Calculated results with some random noise added

Crystal, Space group, System, Functional, Remark, Result
alpha-aluminum oxide, "R-3c, no. 167", substitutional Ca on the Al site complexed with substitutional N on the O site (CaAl–NO), approximate hybrid DFT (HSE06), Ca_Al–N_O(+5) may not be converged; Ca_Al–N_O(+4) can rearrange into a lower defect; Ca_Al–N_O(+4) may not be converged; the host may rearrange around Ca_Al–N_O(+4), (+5/+4) charge transition level above the VBM 0.2 eV
m-hafnia, -, substitutional Ba on the Hf site complexed with Li at an interstitial site (Ba_Hf–Li_i), approximate hybrid DFT (HSE06), -, "Eb ((Ba_Hf–Li_i)⁻¹ from Ba_Hf⁻² + Li_i⁺¹, > 0 is attractive) 0.27 eV"
silicon, "Fd-3m, no. 227", "Sb–vacancy pair moving on the Si sublattice, diamond-cubic, q = +1", approximate DFT (r2SCAN), -, migration barrier in all three dimensions 1.74 eV
3C-silicon carbide, "F-43m, no. 216", substitutional P on the Si site complexed with a missing Si atom (PSi–VSi), approximate hybrid DFT (HSE06), P_Si–v_Si can rearrange into a lower defect, (0/-1) charge transition level above the VBM 1.65 eV
HfZrO4, Pc, "La on Hf's site next to Mg on Hf's site, an ordered alloy", approximate hybrid DFT (HSE06), the host may rearrange around La_Hf–Mg_Hf(+2); the host may rearrange around La_Hf(+1); the host may rearrange around Mg_Hf(+1); a lower state of Mg_Hf(+1) may be missing, "Eb ((La_Hf–Mg_Hf)⁺² from La_Hf⁺¹ + Mg_Hf⁺¹, > 0 is attractive) 0.91 eV"
hexagonal gallium nitride, -, substitutional Zn on the Ga site complexed with interstitial Ga (Zn_Ga–Ga_i), approximate hybrid DFT (HSE06), Zn_Ga–Ga_i(0) has rearranged away from the named sites, "Eb (neutral defects, > 0 is attractive) 3.99 eV"
alpha-quartz silica, -, substitutional Mg on the Si site complexed with Cu at an interstitial site (Mg_Si–Cu_i), approximate hybrid DFT (HSE06), Mg_Si–Cu_i(0) can rearrange into a lower defect; Mg_Si–Cu_i can rearrange into a lower defect, "Eb (Fermi energy at mid-gap, > 0 is attractive) 3.73 eV"
bixbyite yttria, -, substitutional Ca on the Y site complexed with substitutional Hf on the Y site (CaY–HfY), approximate hybrid DFT (HSE06), -, (+1/0) charge transition level below the CBM 5.34 eV
boron arsenide, "F-43m, no. 216", "interstitial Li (Li_i) diffusion, zinc-blende, q = +1", approximate DFT (r2SCAN), -, migration barrier in all three dimensions 1.69 eV
beta-silicon nitride, -, substitutional Hf on the Si site complexed with substitutional P on the Si site (HfSi–PSi), approximate hybrid DFT (HSE06), -, "Eb ((Hf_Si–P_Si)⁻¹ from Hf_Si⁰ + P_Si⁻¹, > 0 is attractive) 0.75 eV"
wurtzite AlN, P63mc, Ca on Al's site next to Li on Al's site, approximate hybrid DFT (HSE06), the host may rearrange around Ca_Al–Li_Al(+2); the host may rearrange around Ca_Al–Li_Al(+1), (+2/+1) charge transition level above the VBM 0.01 eV
hexagonal La2O3, P-3m1, N on O's site next to a vacancy of La, approximate hybrid DFT (HSE06), the host may rearrange around N_O–v_La(0); the host may rearrange around v_La(0), "Eb (neutral defects, > 0 is attractive) 3.94 eV"
monoclinic zirconium dioxide, "P2_1/c, no. 14", substitutional Sc on the Zr site complexed with a missing O atom (ScZr–VO), approximate hybrid DFT (HSE06), -, (+2/+1) charge transition level above the VBM -0.13 eV
monoclinic gallium(III) oxide, -, substitutional Al on the Ga site complexed with a missing O atom (AlGa–VO), approximate hybrid DFT (HSE06), -, "Eb (Fermi energy at the conduction band edge, > 0 is attractive) -0.46 eV"
zinc-blende gallium phosphide, "F-43m, no. 216", substitutional O on the P site complexed with substitutional Te on the P site (OP–TeP), approximate hybrid DFT (HSE06), the host may rearrange around O_P–Te_P(0), (+2/0) charge transition level above the VBM 1.11 eV
GeO2, P3121, "Ni migration by the interstitial mechanism, α-quartz, charge +2, unpaired electrons: 2", approximate DFT (r2SCAN), -, barrier to migration in the [0 0 1] direction 0.51 eV
molybdenum disulphide, "P6_3/mmc, no. 194", "interstitial H (H_i) diffusion, bulk 2H, q = +1", approximate hybrid DFT (HSE06), -, barrier to migration along the (0 0 1) plane 0.08 eV
zinc-blende indium phosphide, "F-43m, no. 216", substitutional N on the P site complexed with H at an interstitial site (N_P–H_i), approximate hybrid DFT (HSE06), -, "Eb (neutral defects, > 0 is attractive) 1.1 eV"
ZB gallium arsenide, -, Ga-on-As antisite defect complexed with substitutional N on the As site (GaAs–NAs), approximate hybrid DFT (HSE06), -, "Eb ((Ga_As–N_As)⁰ from Ga_As⁰ + N_As⁰, > 0 is attractive) 0.21 eV"
2H-WS2, P63/mmc, Cl on S's site next to Cl on S's site, approximate hybrid DFT (HSE06), -, "Eb (neutral defects, > 0 is attractive) 0.2 eV"
InGaZnO4, P2/m, "Sn on In's site next to interstitial H, an ordered alloy", approximate hybrid DFT (HSE06), at or just beyond a band edge in HSE06, (+2/0) charge transition level below the CBM -0.13 eV
diamond-cubic Ge, Fd-3m, B on Ge's site next to a vacancy of Ge, approximate hybrid DFT (HSE06), -, (-2/-3) charge transition level above the VBM 0.26 eV
h-boron nitride, "P6_3/mmc, no. 194", N-on-B antisite defect complexed with a missing B atom (NB–VB), approximate hybrid DFT (HSE06), -, (0/-1) charge transition level above the VBM 3.44 eV